A fitted model's guesses (not first-principles results).

Calculations on glassy Ga42As14Te27Se17 with an ML model of a learned potential yield a density ρ of 4.9 g cm⁻³.